Rough figures, taken from calculations and perturbed at random

approximate r²SCAN gives Pt migration by the interstitial mechanism in Si (Fd-3m) (diamond-cubic, charge 0) a 3D migration barrier of 0.29 eV.

approximate r²SCAN predicts that Cuᵢ diffusion in germanium (1+ charge state) (remark: The lowest form's or the saddle's largest moves, in the smaller cell and then in HSE06, add up to over 0.8 Å, so HSE06's value is less sure) has a 3D migration barrier of 0.47 eV.